Estimated by a model fitted to DFT

compound; method; remark; work of separation [J/m²]
Fd-3m Ge(110) on P2/c GdTaO4(001); ML-predicted r²SCAN+rVV10; -; 0.67
Ce(111) on Ni2B(112) (CuAl2 structure); ML-predicted r²SCAN+rVV10; this method has passed no lab check, and failed one on pairs that react; 3.83
Cmcm ZrSi(010) on I41/a CaMoO4(001); ML-predicted r²SCAN+rVV10; this method failed a lab check: work of separation; 1.12
ScB12(110) on CuAlS2(110); ML-predicted r²SCAN+rVV10; this method failed a lab check: work of separation; 1.99
TiGa3(112) on GeAsSe(001); ML-predicted r²SCAN+rVV10; this method failed a lab check: work of separation; 0.82
Ga(111) on NaInSe2(10-14); ML-predicted r²SCAN+rVV10; this method failed a lab check: work of separation; 0.73
Pnma LaGaO3(100) on Pnma SrSnO3(101); ML-predicted r²SCAN+rVV10; -; 1.77
NbGe2(10-10) on LaSn3(100); ML-predicted r²SCAN+rVV10; -; 2.05